Q: What does ML-HSE06 give for Cs3KBi2O5 (Cm)?
A: The predicted band gap is 3.94 eV.

Task: estimate the ML-HSE06 result for LiSi3P3 (P63/m).
Answer: predicted band gap 1.72 eV